Estimates from a network trained on simulations for possibly hypothetical materials (not calculations)

We ran ML-r2SCAN on AgGeInS4 (space group I-4) and found that its vibrational Helmholtz energy A_vib at 200 K is 11.0 meV per atom.

When BS3Tl3 (space group C2/c) is calculated with ML-r2SCAN, the vibrational Helmholtz energy A_vib at 200 K is -6.3 meV per atom.